ML estimates for real and hypothetical materials (not calculations).

We ran ML-r²SCAN+rVV10 with HSE06 band edges on Sn (100) bonded to wurtzite-structured ZnO (10−10) and found that its electron barrier height is -0.2 eV.

When Ca (111) bonded to rock salt-structured MgO (110) is calculated with ML-r²SCAN+rVV10 with HSE06 band edges, the electron barrier height is 2.1 eV.

We ran ML-r²SCAN+rVV10 with HSE06 band edges on Ir(111) on Ta2O5(100) (B-type pentoxide structure) and found that its electron barrier height is 1.3 eV.

We ran ML-r²SCAN+rVV10 with HSE06 band edges on Ta (110) bonded to lithiophosphate-structured Li3PO4 (110) and found that its electron barrier height is 3.6 eV.

We ran ML-r²SCAN+rVV10 with HSE06 band edges on Pd(111) on Y2SiO5(−111) (X2 oxyorthosilicate structure) and found that its electron barrier height is 3.7 eV.

When Os(0001) on Si2N2O(110) (sinoite structure) is calculated with ML-r²SCAN+rVV10 with HSE06 band edges, the electron barrier height is 4.3 eV.

When Bi(0001) on YF3(001) (β-YF3 structure) is calculated with ML-r²SCAN+rVV10 with HSE06 band edges, the electron barrier height is 4.4 eV.

We ran ML-r²SCAN+rVV10 with HSE06 band edges on Rh(001) on BaWO4(101) (scheelite structure) and found that its electron barrier height is 2.5 eV.

When Ni (001) bonded to lithiophosphate-structured Li3PO4 (010) is calculated with ML-r²SCAN+rVV10 with HSE06 band edges, the electron barrier height is 4.1 eV.

We ran ML-r²SCAN+rVV10 with HSE06 band edges on Os (0001) bonded to Zr-terminated orthorhombic perovskite-structured CaZrO3 (010) and found that its electron barrier height is 2.5 eV.

When Ni (111) bonded to wurtzite-structured ZnO (11−20) is calculated with ML-r²SCAN+rVV10 with HSE06 band edges, the electron barrier height is 0.2 eV.

When TiN (001) bonded to scheelite-structured HfGeO4 (112) is calculated with ML-r²SCAN+rVV10 with HSE06 band edges, the electron barrier height is 2.2 eV.